Machine-learning estimates, not calculations

| Crystal | Method | Remark | Ideal work of separation (W_sep) [J m⁻²] |
|---|---|---|---|
| P-3m1 Ba5Ta4O15(0001) on Pnnm FeAs2(010) | ML-estimated r2SCAN+rVV10 | - | 0.36 |
| α-MoGe2(001) deposited on hexagonal Hf2S(10-12) | ML-estimated r2SCAN+rVV10 | - | 3.97 |
| P63/mmc Pt2Si3(10-10) on Pmn21 AgCu2PS4(010) | ML-estimated r2SCAN+rVV10 | this method failed a lab check: work of separation | 0.76 |
| P21/m Ta2Se3(10-1) on P21/c HfO2(10-1) | ML-estimated r2SCAN+rVV10 | this method failed a lab check: work of separation | 0.64 |